Machine-learning estimates, not calculations

surrogate r²SCAN+rVV10 run on Cmc21 Si2N2O(100) on R-3c Ga2O3(01-12) finished: interface separation energy = 3.3 J/m2
surrogate r²SCAN+rVV10 run on W2C (101) on Ru (10-10) finished: interface separation energy = 5.1 J/m2
surrogate r²SCAN+rVV10 run on P4/mmm PdHg(101) on Pnma NiSi(001) finished: interface separation energy = 2.5 J/m2
surrogate r²SCAN+rVV10 run on Ni3P (100) on AuZn (100) finished: interface separation energy = 3.3 J/m2
surrogate r²SCAN+rVV10 run on IrO2 (100) on MgWO4 (010) (remark: this method failed a lab check: work of separation) finished: interface separation energy = 1 J/m2
surrogate r²SCAN+rVV10 run on ScTe (10-13) on ZrTe2 (0001) finished: interface separation energy = 1.1 J/m2
surrogate r²SCAN+rVV10 run on ScPd3 (100) on CoPt (001) finished: interface separation energy = 3.6 J/m2
surrogate r²SCAN+rVV10 run on CuAl (11-2) on TaMoN (001) finished: interface separation energy = 1.5 J/m2
surrogate r²SCAN+rVV10 run on AgMg(110) on HfSiO4(101) (zircon structure) (remark: this method failed a lab check: a work of adhesion's change between two substrates) finished: work of interfacial separation per unit area = 1.4 J/m2
surrogate r²SCAN+rVV10 run on FeNi3 (111) on YbHg (111) finished: interface separation energy = 2.6 J/m2
surrogate r²SCAN+rVV10 run on GeSb2Te4 (0001) on HfSe2 (0001) finished: interface separation energy = 0.2 J/m2
surrogate r²SCAN+rVV10 run on I4/m Nb5Te4(110) on Fd-3m YPt2(110) finished: interface separation energy = 1.6 J/m2